According to ML-r2SCAN+rVV10 with HSE06 band edges, a MoO₃(100) (Pnma)/ZnTe(110) (F4̄3m) heterostructure has a valence-band offset (MoO₃ minus ZnTe) of -3.00 eV.
According to ML-r2SCAN+rVV10 with HSE06 band edges, Fm-3m KF(100) on Fm-3m HoN(100) (remark: 4f levels left out) has a valence-band offset (KF minus HoN) of -5.99 eV.
According to ML-r2SCAN+rVV10 with HSE06 band edges, a CuBr(110) (F4̄3m)/ZnGa₂O₄(100) (Fd3̄m) heterostructure has a valence-band offset (CuBr minus ZnGa₂O₄) of 3.09 eV.
At the ML-r2SCAN+rVV10 with HSE06 band edges level, a CaO₂H₂(0001) (P3̄m1)/CdSe(101̄0) (P6₃mc) heterostructure shows a valence-band offset (CaO₂H₂ minus CdSe) of -0.89 eV.
According to ML-r2SCAN+rVV10 with HSE06 band edges, a Lu₂O₃(110) (Ia3̄)/SrF₂(110) (Fm3̄m) heterostructure, fit 2 has a valence-band offset (Lu₂O₃ minus SrF₂) of 3.31 eV.
At the ML-r2SCAN+rVV10 with HSE06 band edges level, I-42d ZnGeP2(110) on C2/m SrBi2O4(100) shows a valence-band offset (ZnGeP₂ minus SrBi₂O₄) of 1.69 eV.
At the ML-r2SCAN+rVV10 with HSE06 band edges level, a PtGeSe(010) (Pca2₁)/PbZrO₃(001) (Pbam) heterostructure shows a valence-band offset (PtGeSe minus PbZrO₃) of 0.25 eV.
According to ML-r2SCAN+rVV10 with HSE06 band edges, a DyCl₃(021) (Cmcm)/YOF(0001) (R3̄m) heterostructure, fit 3 (remark: 4f levels left out) has a valence-band offset (DyCl₃ minus YOF) of -0.14 eV.
At the ML-r2SCAN+rVV10 with HSE06 band edges level, a BaPdS₂(010) (Cmcm)/Si₂CN₄(100) (Aea2) heterostructure shows a valence-band offset (BaPdS₂ minus Si₂CN₄) of 1.37 eV.
At the ML-r2SCAN+rVV10 with HSE06 band edges level, Fm-3m SrS(100) on P3121 BaZnO2(10-12), fit 2 shows a valence-band offset (SrS minus BaZnO₂) of 0.64 eV.
At the ML-r2SCAN+rVV10 with HSE06 band edges level, P-4m2 CdZnTe2(100) [zincblende (110)] on Pm-3m BaSnO3(110) shows a valence-band offset (CdZnTe₂ minus BaSnO₃) of 2.62 eV.
At the ML-r2SCAN+rVV10 with HSE06 band edges level, a Cu₂GeS₃(010) (Cc)/Cu₂ZnSnS₄(100) (I4̄) heterostructure shows a valence-band offset (Cu₂GeS₃ minus Cu₂ZnSnS₄) of 0.27 eV.
According to ML-r2SCAN+rVV10 with HSE06 band edges, a BaF₂(111) (Fm3̄m)/HfO₂(111) (Fm3̄m) heterostructure has a valence-band offset (BaF₂ minus HfO₂) of -2.66 eV.
At the ML-r2SCAN+rVV10 with HSE06 band edges level, I-42d AgInS2(110) on R3m BaTiO3(11-20) shows a valence-band offset (AgInS₂ minus BaTiO₃) of 1.97 eV.
At the ML-r2SCAN+rVV10 with HSE06 band edges level, a LaAlO₃(100) (Pm3̄m)/Ag₃VSe₄(010) (Pmn2₁) heterostructure shows a valence-band offset (LaAlO₃ minus Ag₃VSe₄) of -1.68 eV.
According to ML-r2SCAN+rVV10 with HSE06 band edges, a BN(110) (F4̄3m)/KMgF₃(110) (Pm3̄m) heterostructure has a valence-band offset (BN minus KMgF₃) of 4.26 eV.